A fitted model's guesses for known or invented materials (not first-principles results)

1. Sr0.5Ca0.5SnO3/KTaO3 heterojunction on NdGaO3(001): an ML model of a dielectric-dependent hybrid with spin–orbit coupling (remark: this method failed a lab check) VBO (Sr0.5Ca0.5SnO3 relative to KTaO3) -0.38 eV
2. Al5Pd2(0001) (P63/mmc, no. 194): an ML model of the study of adsorption in HSE06 (starting from r2SCAN's structures) ΔE_ads(COOH) at the HSE06 level -1.40 eV
3. Bi(0001) on Ta2O5(100) (B-type pentoxide structure): ML-r2SCAN+rVV10 (remark: this method failed a lab check) work of interfacial separation per unit area 0.33 J/m2
4. CoCu2Sc3(110) (P4/mmm, no. 123): ML-r²SCAN WF 3.67 eV
5. I4/m Ti5Se4(100) contact on R-3m CdCl2(0001): ML-r2SCAN+rVV10 with HSE06 band edges (remark: this method failed a lab check) n-type barrier height 0.14 eV
6. GeO6WZn(0001) (P312, no. 149): ML-r2SCAN+rVV10 valence band maximum below the vacuum level 7.64 eV
7. Pm-3n W(100)/I4/mmm TaNi2(110) interface: ML-r2SCAN+rVV10 (remark: this method failed a lab check) interface separation energy 5.35 J/m2
8. C9H15NO8 (P21): ML-r2SCAN and r2SCAN+rVV10 ε(0) 4.16